Crystal; Symmetry; Method; Shear modulus of elasticity [GPa]
Be2FeIrO6; R3; ML-r²SCAN+U; 97